Cs2Pd2Ag (R-3m), (0001) surface by ML-RPBE → H adsorption energy (RPBE) 0.02 eV
hexagonal Er6MnBi2 (P-62m), (10-10) face by ML-RPBE → N adsorption energy (RPBE) -2.68 eV
orthorhombic ZrOsSb (Pnma), (210) face by an ML model of the study of adsorption in HSE06 (starting from r2SCAN's structures) → HSE06 ΔE_ads(H) -1.00 eV
Ni3Rh4Ge (P4/mmm), (112) surface by ML-RPBE → H adsorption energy (RPBE) -0.50 eV
tetragonal LaAu5Cu2 (I4/mmm), (114) face by ML-RPBE → O adsorption energy (RPBE) 0.44 eV
TiW5C4 (C2/m), (001) surface by ML-RPBE → N adsorption energy (RPBE) -1.38 eV
cubic CaNb6O8 (Fm-3m), (111) face by ML-r²SCAN → ΔE_ads(NH3) at the r²SCAN level -1.32 eV
monoclinic GaNbO4 (C2/m), (001) face by ML-RPBE → N adsorption energy (RPBE) 2.68 eV
rhombohedral Pt2YbAl3 (R-3m), (10-11) face by an ML model of the study of adsorption in HSE06+D4 (starting from r2SCAN's structures) → nitrogen adsorption energy E_ads at the HSE06-D4 level -0.82 eV
cubic CuAs2S4 (Fd-3m), (111) face by ML-RPBE → H adsorption energy (RPBE) -0.24 eV
Sr3InN3 (P21/c), (100) surface by ML-BEEF-vdW, on RPBE's structures → CO adsorption energy (BEEF-vdW) -1.50 eV
tetragonal LaYIr4Si4 (P4/mmm), (113) face by an ML model of the study of adsorption in HSE06 (starting from r2SCAN's structures) → E_ads of OH (HSE06) -1.37 eV